Machine-learning estimates, not calculations

Within ML-estimated r2SCAN+rVV10, cubic Al (111) covered by orthorhombic VB (010) is found to have a work of separation of 4.42 J/m².
Within ML-estimated r2SCAN+rVV10, tetragonal KInTe2 (100) covered by rhombohedral Bi2GeTe4 (0001) is found to have a work of separation of 0.23 J/m².
Within ML-estimated r2SCAN+rVV10, tetragonal BiOBr (001) covered by cubic RuS2 (100) is found to have a work of separation of 0.73 J/m².
rhombohedral Ni3S2 (10-11) covered by cubic HoRh (111) was studied in ML-estimated r2SCAN+rVV10, where its work of separation equals 2.53 J/m².
Within ML-estimated r2SCAN+rVV10, rhombohedral AgInO2 (01-12) covered by cubic TiRe (110) (remark: this method failed a lab check: work of separation) is found to have a work of separation of 2.89 J/m².
tetragonal Ta4N5 (001) covered by hexagonal Re (0001) was studied in ML-estimated r2SCAN+rVV10, where its work of separation equals 2.99 J/m².
Within ML-estimated r2SCAN+rVV10, cubic TlBr (110) covered by cubic VRh3 (100) (remark: this method failed a lab check: work of separation) is found to have a work of separation of 1.46 J/m².
Within ML-estimated r2SCAN+rVV10, cubic HfRu (100) covered by cubic Al (100) is found to have a work of separation of 5.11 J/m².
trigonal SrMg2Bi2 (0001) covered by hexagonal C (0001) was studied in ML-estimated r2SCAN+rVV10 (remark: this method failed a lab check: work of separation), where its work of separation equals 0.26 J/m².
Fd-3m ScNi2(110) on P42/mnm TaO2(110) was studied in ML-estimated r2SCAN+rVV10, where its work of separation equals 3 J/m².
Within ML-estimated r2SCAN+rVV10, tetragonal Ba2ZrS4 (001) covered by tetragonal Nb3Si2 (100) (remark: this method failed a lab check: work of separation) is found to have a work of separation of 1.78 J/m².
Within ML-estimated r2SCAN+rVV10, P63/mmc Er(10-11) on I4/mmm TiAl3(101) is found to have a work of separation of 2.92 J/m².